Machine-learning estimates, not calculations

Cmc21 WP2(021) on Fm-3m SrSe(100)
functional: estimated r2SCAN+rVV10
remark: this method failed a lab check: work of separation
interface separation energy: 0.56 J/m2

CaSO$_4$(001) covered by BeS(110)
functional: estimated r2SCAN+rVV10
interface separation energy: 0.29 J/m2

Mg$_2$Sn(111) covered by PbI$_2$(0001)
functional: estimated r2SCAN+rVV10
interface separation energy: 0.35 J/m2

ScAuSn(110) covered by Na$_3$OCl(100)
functional: estimated r2SCAN+rVV10
interface separation energy: 1.55 J/m2

Pnma TiB(210) on P-3m1 BaMg2P2(10-11)
functional: estimated r2SCAN+rVV10
remark: this method failed a lab check: work of separation
interface separation energy: 1.45 J/m2

Ta$_6$S(10-1) covered by CoSn$_2$(101)
functional: estimated r2SCAN+rVV10
interface separation energy: 2.79 J/m2

HfO$_2$(010) [Pbca] covered by MgPdF$_6$(01-12)
functional: estimated r2SCAN+rVV10
interface separation energy: 1.49 J/m2

CoAsS(010) covered by PtSn(10-10)
functional: estimated r2SCAN+rVV10
remark: this method failed a lab check: work of separation
interface separation energy: 0.93 J/m2